Machine-learning estimates, not calculations

formula	symmetry	case	theory	remark	result
θ-Al2O3	-	N on O's site next to interstitial Ni	ML-HSE06	shallow levels aren't counted	E(+3/+2) − E_VBM 0.2 eV
4H-SiC	-	fluorine on the carbon site next to a magnesium atom occupying a silicon site	ML-predicted HSE06	shallow levels aren't counted	ε(0/-1) − E_V 1.88 eV
HfZrO4	Pc	one Mg atom in place of a host Hf atom in the first coordination shell of the Be_Zr substitutional defect, an ordered alloy	estimated HSE06	shallow levels aren't counted	transition level above valence band (-2/-4) 1.92 eV
rhombohedral LaAlO3	-	vacant Al site beside Cd on the Al site	ML-estimated HSE06	shallow levels aren't counted	+1/0 thermodynamic level (from VBM) 0.85 eV
monoclinic HfO2	P21/c	Cu on Hf's site next to La on Hf's site	ML-HSE06	shallow levels aren't counted	transition level above valence band (-2/-3) 2.48 eV
InGaZnO4	P2/m	nearest-neighbor pair of a Co_i interstitial and substitutional hafnium on the gallium sublattice, an ordered alloy	surrogate HSE06	shallow levels aren't counted	+3/+2 level, VBM-referenced 1.51 eV
β-Si3N4	-	manganese interstitial beside silicon on the nitrogen site	surrogate HSE06	shallow levels aren't counted	location of ε(-1/-2) above the valence band edge 5.5 eV
monoclinic ZrO2	-	selenium on the oxygen site paired with a strontium atom occupying a zirconium site	estimated HSE06	shallow levels aren't counted	+4/+2 level, VBM-referenced 0.71 eV
α-SnO	-	nearest-neighbour configuration of Sn at a site normally held by O and substitutional C on the O site	surrogate HSE06	shallow levels aren't counted	ε(+4/+2) referenced to the valence band edge 0.21 eV
bixbyite Sc2O3	-	Be replacing a Sc atom paired with Si on the Sc site	estimated HSE06	shallow levels aren't counted	thermodynamic charge transition level (0/-2) from the valence band 5.12 eV
bulk hexagonal BN	-	complex of As at a N site and a Co interstitial	ML-predicted HSE06	shallow levels aren't counted	ε(0/-1) referenced to the valence band edge 4.94 eV
Si2N2O	Cmc21	nearest-neighbour configuration of substitutional C on the N site and one Ni atom in an interstitial position	ML-estimated HSE06	shallow levels aren't counted	+1/0 ionization level above the VBM 1.88 eV